# Learned estimates of DFT results for real and hypothetical materials (not first-principles results)

Calculations on CaGd6Nb3PtO18 (space group P1, triclinic) with ML-DFT (r2SCAN) yield a relative change in magnetic moment per unit volumetric strain, (dM/M)/(dV/V) of -0.02. With ML-DFT (r2SCAN), we obtain for CrIr2Cu (space group P4/mmm, tetragonal) a relative change in magnetic moment per unit volumetric strain, (dM/M)/(dV/V) of 1.81. With ML-DFT (r2SCAN), we obtain for Zr2Ta2Ti2V11Pd (space group Cmmm, orthorhombic) a relative change in magnetic moment per unit volumetric strain, (dM/M)/(dV/V) of 6.35. Calculations on Ti5CuSb3 (space group P63/mcm) with ML-DFT (r2SCAN) yield a relative change in magnetic moment per unit volumetric strain, (dM/M)/(dV/V) of 7.31. With ML-r2SCAN+rVV10, we obtain for Mg2Cu4Bi4As7 (space group R3m, rhombohedral) a relative change in magnetic moment per unit volumetric strain, (dM/M)/(dV/V) of 1.31. Calculations on TiFeIrAu (space group F-43m, cubic) with ML-DFT (r2SCAN) yield a relative change in magnetic moment per unit volumetric strain, (dM/M)/(dV/V) of 0.83. With ML-DFT (r2SCAN), we obtain for TiV3Sn2N2 (space group P3m1, trigonal) a relative change in magnetic moment per unit volumetric strain, (dM/M)/(dV/V) of 3.17. Calculations on Mn2CoNiAu2Zn2 (space group P-4m2, tetragonal) with ML-DFT (r2SCAN) yield a relative change in magnetic moment per unit volumetric strain, (dM/M)/(dV/V) of 0.41.